{"formula": "single-layer InSe/Ru(10-11)", "xc": "ML-r²SCAN+rVV10 with HSE06 band edges", "remark": "this method failed a lab check", "n-type Schottky barrier height [eV]": 0.98}
{"formula": "(11-20)-oriented trigonal Ba2RhBi6 surface", "sg": "P-3m1, #164", "xc": "ML-r²SCAN", "work function φ [eV]": 3.62}
{"formula": "AlAs0.375P0.625/InP on GaAs(001)", "xc": "ML-HSE06+SOC", "remark": "this method failed a lab check", "valence-band edge of the first layer above that of the second layer [eV]": -0.44}
{"formula": "CuS2/Si(111) Schottky contact, with S segregation", "xc": "ML-r²SCAN with HSE06 band edges", "remark": "this method failed a lab check", "n-type Schottky barrier height [eV]": 0.21}
{"formula": "tetragonal Sc2NiAl4Si2", "sg": "I4/mmm, #139", "xc": "ML-r²SCAN", "compression modulus [GPa]": 107}
{"formula": "TeO2(101) (P41212) covered by Sr3GaN3(0001) (P63/m)", "xc": "ML-r²SCAN+rVV10 with HSE06 band edges", "valence-band edge of the film above that of the substrate [eV]": 1.45}
{"formula": "Mg2Sn", "sg": "I4/mmm", "xc": "ML-r²SCAN+rVV10", "predicted electronic band gap [eV]": 0.00}
{"formula": "a-Zr0.72Al0.28O1.86", "xc": "ML-r²SCAN+rVV10", "remark": "a learned potential made the glass", "formation energy per atom (E_form) [eV atom⁻¹]": -3.55}
{"formula": "a-Ga0.32Nb0.23Se0.45", "xc": "an ML model of a learned potential", "mass density (ρ) [g/cm³]": 4.74}
{"formula": "K8Na2Mn3O8", "sg": "P1", "xc": "ML-r²SCAN", "modulus of elasticity in shear [GPa]": 17.6}
{"formula": "MgCdSe2", "sg": "P3m1", "case": "(11-20) surface, from the bulk band edges", "xc": "ML-r²SCAN+rVV10", "E_vac − E_VBM [eV]": 6.15}
{"formula": "rhombohedral Re5Ir2", "sg": "R-3m, #166", "xc": "ML-r²SCAN", "enthalpy of formation [eV atom⁻¹]": -0.06}
{"formula": "rhombohedral TlErSe2", "sg": "R-3m, #166", "xc": "ML-r²SCAN and r²SCAN+rVV10", "ε_∞": 7.48}
{"formula": "ZrVB2", "sg": "Amm2", "case": "V migration by the vacancy mechanism, path: the easiest", "xc": "ML-r²SCAN on a learned potential's paths", "migration barrier [eV]": 2.77}
{"formula": "orthorhombic SiMoWO5", "sg": "Cmcm, #63", "xc": "ML-r²SCAN+U", "modulus of elasticity in shear [GPa]": 85}
{"formula": "tetragonal AgLi2SbS4", "sg": "I-42m, #121", "case": "Li-on-Sb antisite defect (Li_Sb)", "xc": "ML-HSE", "remark": "further charges may be stable", "E(-/0) - E_VBM [eV]": 1.22}